Surrogate-model predictions for possibly hypothetical materials.

Formula	Symmetry	Method	Remark	Estimated lowest direct bandgap [eV]
cubic inverse perovskite Ca3SiO	-	ML-hybrid DFT (HSE06)	-	0.3
ScGeTe3	R-3	ML-r2SCAN+rVV10	-	1.1
KErMgTe3	Cmcm	ML-DFT (r2SCAN)	4f levels left out	2.2
MnCoBiO5	P21	ML-hybrid DFT (HSE06)	-	2.1
Hf(CS3)2	P-3	ML-r2SCAN+rVV10	-	1.8
sodium hexafluoroniobate (NaNbF6)	R-3	ML-DFT (r2SCAN)	-	6.4
Sr5Ge2O9	I4/mmm	ML-hybrid DFT (HSE06)	-	4.5
Ca3Pd2O7	Cmc2_1	ML-HSE06+D3	-	1.9
CsRb3Ag2N2	Pm	ML-hybrid DFT (HSE06)	-	1.5
hafnium molybdate (HfMo2O8)	P2_13	ML-hybrid DFT (HSE06)	-	5.0
Na3Pr2YO6	C2/m	ML-hybrid DFT (HSE06)	4f levels left out	5.5
PtSCl2	P63/mmc	ML-HSE06+D3	-	2.7
NdY(BO3)2	Pmc21	ML-hybrid DFT (HSE06)	4f levels left out	6.6
Mn3TaO8	C2/m	ML-hybrid DFT (HSE06)	-	2.1
barium zinc oxysulfide (BaZnOS)	P2_12_12_1	ML-DFT (r2SCAN)	-	3.0
Mg2Zn2TeS3	C2	ML-HSEsol	-	3.2
NaMgHoF6	P-1	ML-hybrid DFT (HSE06)	4f levels left out	9.3
CaSn5Te6	C2/m	ML-hybrid DFT (HSE06)	-	0.6
KRb2ScBr6	P4/mmm	ML-hybrid DFT (HSE06)	-	4.4
Gd3BeCrS7	P2	ML-DFT (r2SCAN)	-	1.4
Lu4Co3O9	Pnn2	ML-r2SCAN0	-	4.0
LiGaP2Se6	C2	ML-hybrid DFT (HSE06)	-	2.2
BeP4	R-3m	ML-HSE06+D3	-	1.2
NiAg2(NH3)2(CN)4	C2/c	ML-r2SCAN+rVV10	-	2.4